Rough figures, taken from calculations and perturbed at random

approximate HSE06 gives the N_O-Sr_Hf pair in monoclinic HfO2 a binding energy (Fermi level at the conduction band's bottom) of -0.58 eV.